Estimates, from a fitted model

For each compound: ML-estimated lattice constant c [Å]; ML-estimated Debye temperature [K]
tetragonal Tb0.7Y0.3RhIn5 (P4/mmm, tetragonal): 8.4 250
tetragonal AuCeC2 (P4/nmm, tetragonal): 8.8 260
rhombohedral Ca2PPt (R-3m, rhombohedral): 15.2 270
hexagonal Sr5As3F0.08H0.92 (P63/mcm, hexagonal): 9.7 250
trigonal Se5GeSb2Sn (P-3m1, trigonal): 18.9 200
tetragonal Mn4HfCl6 (P42/ncm, tetragonal): 8.8 200
Sc3B2S2 (R-3m): 18.2 640
tetragonal ErGeRu11 (I4/mmm, tetragonal): 6.0 380
Ba6K2V2Ru2O17 (P63/mmc): 16.9 310
hexagonal Y0.7Zr0.3 (P63/mmc, hexagonal): 12.5 250
hexagonal Nb1.6Ti0.4AsC (P63/mmc, hexagonal): 12.8 520
Ca0.99Sr0.01P2Ni2 (I4/mmm): 9.6 440
Y0.1Er0.9Co10Mo2 (I4/mmm): 6.4 430
YbMn1.94Ni0.06Ge2 (I4/mmm): 10.8 310
tetragonal LiB3Pd (I4mm, tetragonal): 8.0 510
hexagonal Co2K3Br9 (P63/mmc, hexagonal): 9.6 140
hexagonal Nb2Ge0.15As0.85C (P63/mmc, hexagonal): 12.8 500
Rb5AgIr6Se27 (P31c): 8.2 170
hexagonal Bi2Al2Ag2I8S3 (P-62c, hexagonal): 14.9 130
rhombohedral AlF2.6Cl0.02O0.49H0.49 (R-3c, rhombohedral): 14.5 600
CuGaGe (P4/nmm): 6.9 300
tetragonal Ir8Hf (I4/mmm, tetragonal): 4.32 380
hexagonal SnFeGd (P63mc, hexagonal): 5.7 270
Ge0.98Mn0.02O2 (P42/mnm): 3.51 760